Estimated by a model fitted to DFT

| crystal | method | remark | work of separation [J/m²] |
|---|---|---|---|
| R-3m As(0001) on R-3m NiCl2(0001) | ML-r2SCAN+rVV10 | this method failed a lab check: work of separation | 0.24 |
| Pm-3m SrTiO3(100) on P-3m1 La2O2S(01-11) | ML-r2SCAN+rVV10 | - | 1.51 |
| film of cubic Ta(100) on hexagonal Pt2Ge(10-11) | ML-r2SCAN+rVV10 | - | 5.38 |
| film of cubic RuAl(111) on hexagonal MoC(10-10) | ML-r2SCAN+rVV10 | - | 4.83 |
| film of orthorhombic FeB(210) on hexagonal Hf2S(0001) | ML-r2SCAN+rVV10 | - | 4.18 |
| film of cubic YSb(100) on cubic Na(100) | ML-r2SCAN+rVV10 | - | 0.65 |
| Nb(110) on YSi(111) (CrB structure) | ML-r2SCAN+rVV10 | this method has passed no lab check, and failed one on pairs that react | 2.91 |
| film of cubic TaRuSb(100) on tetragonal MgSiAs2(001) | ML-r2SCAN+rVV10 | - | 2.25 |